Within ML-r2SCAN + SOC, orthorhombic Ag₄HfSe₄ [#42] is found to have a r2SCAN band gap with spin-orbit coupling of 1.17 eV.

Cs4LiCl5 [I4] was studied in ML-r2SCAN + SOC, where its r2SCAN band gap with spin-orbit coupling equals 5.42 eV.

monoclinic CaGe₇N₁₀ [#7] was studied in ML-r2SCAN + SOC, where its r2SCAN band gap with spin-orbit coupling equals 2.76 eV.

Within ML-r2SCAN + SOC, trigonal Tl₂ZrAs₂S₆ [#147] is found to have a r2SCAN band gap with spin-orbit coupling of 1.63 eV.

Within ML-r2SCAN + SOC, orthorhombic K₂HfAs₂ [#72] is found to have a r2SCAN band gap with spin-orbit coupling of 1.05 eV.

Within ML-r2SCAN + SOC, orthorhombic K₂SnAs₂ [#72] is found to have a r2SCAN band gap with spin-orbit coupling of 1.30 eV.

monoclinic Re₃S₄Cl [#14] was studied in ML-r2SCAN + SOC, where its r2SCAN band gap with spin-orbit coupling equals 1.91 eV.

monoclinic K₃BSe₃ [#15] was studied in ML-r2SCAN + SOC, where its r2SCAN band gap with spin-orbit coupling equals 2.48 eV.

Within ML-r2SCAN + SOC, monoclinic C₂H₆N₄KO₄P [#15] is found to have a r2SCAN band gap with spin-orbit coupling of 5.62 eV.

Within ML-r2SCAN + SOC, orthorhombic Mg₂SnO₄ (magnesium orthostannate) [#55] is found to have a r2SCAN band gap with spin-orbit coupling of 3.67 eV.

orthorhombic KCoBeH₆ [#18] was studied in ML-r2SCAN + SOC, where its r2SCAN band gap with spin-orbit coupling equals 2.61 eV.

Within ML-r2SCAN + SOC, orthorhombic AsOF [#19] is found to have a r2SCAN band gap with spin-orbit coupling of 4.44 eV.